Machine-learning estimates, not calculations

| formula | system | functional | remark | result |
|---|---|---|---|---|
| ZrO2 | Cr on interstitial sites with charge +2, monoclinic | ML-predicted r2SCAN | - | migration energy 2.57 eV |
| diamond cubic Si | substitutional Se on the Si sublattice paired with interstitial Fe | ML-predicted HSE06 | shallow levels aren't counted | ε(+1/0) above the valence band maximum 0.76 eV |